A fitted model's guesses for real and hypothetical materials (not calculations).

With ML-r²SCAN+U and HSE06, we obtain for Mo$_{2}$SnO$_{7}$ (P2$_{1}$/c) a static dielectric constant ε$_{0}$ of 23.7.